lithium indium sulfide (LiInS2) (space group I-42d), F_S; ML-r2SCAN+rVV10 with HSE06 band edges (remark: further charges may be stable); transition level above valence band (+1/0) 2.1 eV
Cu2ZnGeSe2S2 (space group Pmn2_1), Al_Cu; ML-r2SCAN with HSE06 band edges (remark: further charges may be stable); transition level above valence band (+1/0) 1.1 eV
Ba2NF (space group Fd-3m), C_N; ML-DFT-HSE06 (remark: further charges may be stable); transition level above valence band (+1/0) 0.9 eV
Al2BN3 (space group R3m), V_B; ML-DD-RSH-CAM (remark: further charges may be stable); transition level above valence band (+1/0) 2.1 eV
GeSeS (space group P21/c), As on Ge's site; ML-DFT-HSE06 (remark: further charges may be stable); transition level above valence band (+1/0) 1.3 eV
YF3 (space group P-3c1), interstitial Y; ML-DFT-HSE06 (remark: further charges may be stable); transition level above valence band (+1/0) 8.4 eV
Zn3Se2S (space group Cc), Cr_Zn; ML-r2SCAN with HSE06 band edges (remark: further charges may be stable); transition level above valence band (+1/0) 0.8 eV
K5Y2Si4O13F (space group P2_1/m), S_F; ML-DFT-HSE06 (remark: further charges may be stable); transition level above valence band (+1/0) 0.6 eV
IrPS (space group P213), F on S's site; ML-DD-RSH-CAM (remark: further charges may be stable); transition level above valence band (+1/0) 1.9 eV
CZGS (Cu2ZnGeS4) (space group I-42m), Cr_Cu; ML-DFT-HSE06 (remark: further charges may be stable); transition level above valence band (+1/0) 0.8 eV
C10H20ClNO3 (space group Cc), O vacancy; ML-DD-RSH-CAM (remark: further charges may be stable); transition level above valence band (+1/0) 3.2 eV
Ca3GaN3 (space group P4/mmm), Ga_i; ML-r2SCAN with HSE06 band edges (remark: further charges may be stable); transition level above valence band (+1/0) 1.0 eV
monoclinic strontium metaniobate, H_i; ML-r2SCAN with HSE06 band edges (remark: further charges may be stable); transition level above valence band (+1/0) 4.1 eV
K2ZnCr2O8·2H2O (space group C2/c), K_i; ML-DFT-HSE06 (remark: further charges may be stable); transition level above valence band (+1/0) 3.0 eV
HgCdS2 (space group Pmn2_1), Mn_i; ML-DFT-HSE06 (remark: further charges may be stable); transition level above valence band (+1/0) 1.2 eV
magnesium selenate (MgSeO4) (space group Cmcm), O_i; ML-DFT-HSE06 (remark: further charges may be stable); transition level above valence band (+1/0) 1.7 eV
In2SnSe (space group I-42d), Hf on In's site; ML-DFT-HSE06 (remark: further charges may be stable); transition level above valence band (+1/0) 0.3 eV
K2CuCl4·2H2O (space group P4_2/mnm), O_i; ML-DFT-HSE06 (remark: further charges may be stable); transition level above valence band (+1/0) 0.7 eV
aluminum antimonide (AlSb), Sb_Al; ML-r2SCAN+rVV10 with HSE06 band edges (remark: further charges may be stable); transition level above valence band (+1/0) 0.9 eV
C8H15NO2 (space group P-1), P_H; ML-DD-RSH-CAM (remark: further charges may be stable); transition level above valence band (+1/0) 2.8 eV
NaRhO2 (space group R-3m), Rh_Na; ML-DFT-HSE06 (remark: further charges may be stable); transition level above valence band (+1/0) 1.0 eV
Zn2LaPN4 (space group I-4), La_i; ML-r2SCAN with HSE06 band edges (remark: further charges may be stable); transition level above valence band (+1/0) 3.0 eV
RaSn(PO4)2 (space group C2/m), O vacancy; ML-DD-RSH-CAM (remark: further charges may be stable); transition level above valence band (+1/0) 4.4 eV
Mg3ZnO4 (space group Cm), Al_Mg; ML-r2SCAN with HSE06 band edges (remark: further charges may be stable); transition level above valence band (+1/0) 4.2 eV
CuGaSeS (space group I2_12_12_1), Mn_Cu; ML-DFT-HSE06 (remark: further charges may be stable); transition level above valence band (+1/0) 1.7 eV
ZnCO3 (space group R-3c), interstitial H; ML-r2SCAN with HSE06 band edges (remark: further charges may be stable); transition level above valence band (+1/0) 3.7 eV
LiSi2As3 (space group Cmc2_1), V_As; ML-DD-RSH-CAM (remark: further charges may be stable); transition level above valence band (+1/0) 0.5 eV
ZnScCrS4 (space group Imma), Cr on S's site; ML-DFT-HSE06 (remark: further charges may be stable); transition level above valence band (+1/0) 1.3 eV
calcium selenogallate (CaGa2Se4) (space group Fddd), vanadium at the gallium position; ML-DFT-HSE06 (remark: further charges may be stable); transition level above valence band (+1/0) 0.4 eV
KNaTe (space group P4/nmm), V_Te; ML-DFT-HSE06 (remark: further charges may be stable); transition level above valence band (+1/0) 2.1 eV
AgCuCdSiTe4 (space group I-4), Pm_Cd; ML-r2SCAN+rVV10 with HSE06 band edges (remark: further charges may be stable; 4f levels left out); transition level above valence band (+1/0) 1.1 eV
grossular (Ca3Al2Si3O12), N_O; ML-DD-RSH-CAM (remark: further charges may be stable); transition level above valence band (+1/0) 3.1 eV